Rb2GeTe2Se in C2/m was studied in ML-r²SCAN+rVV10 shifted to the HSE06 gap, where its Δn(589 nm) equals 0.48.
the indium copper nitride In$_{3}$CuN in No. 221 was studied in ML-r2SCAN, where its saturation magnetic polarisation J$_{s}$ equals 0.028 T.
Within ML-r2SCAN, the terbium ruthenium zinc nitride Tb$_{2}$RuZnN in No. 123 is found to have a mean imaginary part of the interband dielectric function from 800 to 2500 nm of 27.3.
the La-Rh-Cu-In compound La$_{3}$Rh$_{2}$CuIn$_{3}$ in No. 189 was studied in ML-r2SCAN, where its min. plasma freq. equals 2.74 eV.
Within ML-r2SCAN, NaGa2 in Imma is found to have a second-order elastic constant C$_{44}$ of 28.8 GPa.
Within ML-PBEsol, Hf2Ir5AlSi2 in P4/mbm is found to have a Fermi-level density of states of 0.390 per eV per atom.
Within ML-r²SCAN shifted to the HSE06 gap, Al$_{8}$GeO$_{14}$ in No. 26 is found to have an optical absorption coefficient for vertical transitions at a wavelength of 589 nm of 0.0 per μm.
the Sc-Cu-Pt compound ScCu$_{2}$Pt in No. 59 was studied in ML-r2SCAN, where its interband part of Im ε(ω) at a photon energy of 1.5 eV equals 17.8.
Within ML-r2SCAN, Mg$_{16}$SiC$_{7}$ in No. 225 is found to have a predicted minimum direct band gap of 0.84 eV.
Ba2Ti3O8 in C2/m was studied in ML-r²SCAN shifted to the HSE06 gap, where its predicted absorption onset energy minus bandgap equals 0.214 eV.
Within ML-r²SCAN+rVV10, NbSi$_{2}$(0001) (P6$_{2}$22) on ScGe(111) (Cmcm) is found to have a work function difference (film minus the substrate) of -0.04 eV.
the zinc palladium cobalt selenide Zn$_{2}$PdCoSe$_{5}$ in No. 5 was studied in ML-r²SCAN+rVV10, where its ferromagnetic stabilization energy relative to the lowest competing magnetic order equals -16 meV per magnetic atom.
Within ML-r2SCAN, the La-Ga-Ca compound LaGaCa$_{5}$ in No. 123 is found to have a second-order elastic constant C$_{44}$ of 18.4 GPa.
Within ML-r²SCAN+rVV10, GeSb2TeAs2Se2 in P-6m2 is found to have a T$_{D}$ of 196 K.
the Au-Sn-Ga compound Au$_{2}$SnGa$_{2}$ in No. 194 was studied in ML-r2SCAN, where its high-frequency edge of the phonon DOS equals 187 cm^-1.
C$_{14}$H$_{26}$CoO$_{6}$ in No. 2 was studied in ML-HSE06, where its predicted minimum direct band gap equals 3.59 eV.